Estimates, from a fitted model

# ML-estimated band gap [electronvolts]; ML-estimated Debye temperature [K]; ML-estimated energy of formation [eV per atom]; ML-estimated total thermal conductivity [W/(m K)]; ML-estimated static dielectric constant
CdDyCsO3 is 3.69, 272, -2.43, 1.59, 15.4
Nb0.25H1.75 is 4.20, 365, 0.13, 9.7, 8.3
GeTe3Si is 0.81, 164, -0.16, 1.31, 21.1
Ge0.5Si0.5O2 is 6.80, 458, -2.56, 8.1, 5.6
AlMgLiO3 is 7.81, 854, -3.10, 7.9, 11.1
RbYBi2O6 is 1.89, 329, -1.97, 1.50, 29.3
Tl2SeI6 is 1.22, 104, -0.26, 0.433, 15.4
Cu6AsO5Br is 1.99, 266, -0.78, 1.30, 8.9
Mo2AlHO8 is 4.06, 400, -2.15, 2.60, 6.4
Ba2.92Sr0.08La3Cu6O14 is 1.77, 389, -2.21, 4.99, 20.1
CaIn2ZnS5 is 2.78, 268, -1.15, 1.36, 13.5
EuLiSbS3 is 1.45, 245, -1.35, 1.02, 18.8
AgGaSe2O6 is 4.07, 304, -1.15, 1.45, 9.7
In2FeTe3.72Se0.28 is 0.90, 173, -0.34, 1.44, 14.4
MnHoNaO4 is 1.90, 472, -2.71, 2.59, 16.3
SmLi3P2 (P-3m1) is 1.21, 450, -1.14, 3.11, 22.3
Cd0.3Mn0.7Cl2 is 4.95, 206, -1.50, 1.49, 7.0
Eu0.25La0.75ZnPO is 1.25, 328, -2.04, 2.48, 22.8
Sm3La(SO)3 is 2.88, 329, -3.25, 2.20, 20.0
Cu2HgSnS2.21Se1.79 is 0.76, 219, -0.35, 1.31, 15.7
B0.05Ga0.95As is 1.39, 348, -0.38, 13.5, 13.1
Ag2BeCeS4 is 1.86, 245, -1.13, 0.97, 13.3
NiBe2GeAs2O10 is 4.33, 534, -1.95, 4.04, 7.1
CuY0.6Cr0.4O2 is 3.04, 396, -2.29, 3.66, 9.9